orthorhombic Mg5CoFe12O24 (space group Imm2, no. 44) / ML-r²SCAN+U / bulk modulus K 175 GPa
rhombohedral Cr2Co4GaSi (space group R-3m, no. 166) / ML-DFT (r2SCAN) / bulk modulus K 226 GPa
monoclinic Sc2Ni2Al (space group C2/c, no. 15) / ML-DFT (r2SCAN) / bulk modulus K 113 GPa
Zr4Sc8Ga9Pt3 (space group P4/mmm) / ML-DFT (r2SCAN) / bulk modulus K 107 GPa
cubic Y3Ag3Sb4 (space group I-43d, no. 220) / ML-r²SCAN+rVV10 / bulk modulus K 78 GPa
tetragonal Cd2Y2Ge2O (space group I4/mmm, no. 139) / ML-DFT (r2SCAN) / bulk modulus K 78 GPa
orthorhombic Mn8Al7Ga32Au (space group Fmm2, no. 42) / ML-DFT (r2SCAN) / bulk modulus K 77 GPa
orthorhombic CoTlP (space group Fdd2, no. 43) / ML-DFT (r2SCAN) / bulk modulus K 59 GPa
orthorhombic CrFe6Ga5 (space group Cmmm, no. 65) / ML-DFT (r2SCAN) / bulk modulus K 125 GPa
trigonal V2MoSe4S2 (space group P3m1, no. 156) / ML-r²SCAN+rVV10 / bulk modulus K 45.5 GPa
Ba3InB9O18 (space group P63/m) / ML-r²SCAN+U / bulk modulus K 67 GPa
monoclinic La2Y3Pd2 (space group C2/m, no. 12) / ML-DFT (r2SCAN) / bulk modulus K 47.1 GPa
rhombohedral Ti6ON6 (space group R3m, no. 160) / ML-DFT (r2SCAN) / bulk modulus K 245 GPa
NiMgS2 (space group R32) / ML-r²SCAN+rVV10 / bulk modulus K 92 GPa
Zr2Cr2AgN2 (space group Cmmm) / ML-DFT (r2SCAN) / bulk modulus K 162 GPa
tetragonal Ca2Al2SiO6(OH)2 (space group I-42m, no. 121) / ML-DFT (r2SCAN) / bulk modulus K 98 GPa